Machine-learning estimates, not calculations

{"compound": "monoclinic ZrO2", "system": "As on Zr's site next to interstitial O", "method": "surrogate HSE06", "binding energy (positive if they attract) (Fermi level at mid-gap) [eV]": 0.88}
{"compound": "zinc-blende GaP", "system": "first-neighbour pair formed by Be at a site normally held by Ga and S on the P sublattice", "method": "estimated HSE06", "neutral complex dissociation energy [eV]": 2.86}
{"compound": "rutile TiO2", "space_group": "P42/mnm", "system": "interstitial hydrogen beside nitrogen substituting for oxygen", "method": "ML-predicted HSE06", "binding energy (positive if they attract) (N_O(-1) + H_i(+1) → N_O–H_i(0)) [eV]": 0.39}
{"compound": "diamond (C)", "system": "single Zn atom replacing C with Ge on the C sublattice as its nearest neighbour", "method": "estimated HSE06", "binding energy at E_F = mid-gap [eV]": 0.99}